# ML estimates for real and hypothetical materials (not calculations)

| formula | method | remark | total dielectric constant (electronic + ionic) |
|---|---|---|---|
| amorphous Hf0.36Ta0.34Si0.3O2.17 | ML-r²SCAN | a learned potential made the glass | 11.9 |
| amorphous SiBAlOxNy (Si:B:Al = 85:10:5, O:N = 69:31) | ML-r²SCAN | a learned potential made the glass | 5.09 |
| amorphous Ta77Bi23 oxide | ML-r²SCAN | a learned potential made the glass | 21.9 |
| amorphous Ga0.38In0.08Te0.54 | ML-r²SCAN | a learned potential made the glass | 16.7 |
| amorphous Hf0.63Sc0.37O1.815 | ML-r²SCAN | a learned potential made the glass | 19.8 |
| amorphous Zn61Si24W15 oxide | ML-r²SCAN | a learned potential made the glass | 10.1 |
| amorphous Mg0.42Ga0.27Hf0.2W0.11O1.555 | ML-r²SCAN | a learned potential made the glass | 13.2 |
| amorphous Ge49Al28Y18Sr5 oxide | ML-r²SCAN | a learned potential made the glass | 10.1 |
| amorphous In0.57Ga0.19Zn0.15W0.09O1.56 | ML-r²SCAN | a learned potential made the glass | 15.8 |
| amorphous Hf0.93La0.07O1.965 | ML-r²SCAN | a learned potential made the glass | 19.6 |
| amorphous Zn0.52Si0.48O1.48 | ML-r²SCAN | a learned potential made the glass | 7.6 |
| amorphous Zn0.84Hf0.11Mg0.05O1.11 | ML-r²SCAN | a learned potential made the glass | 13.5 |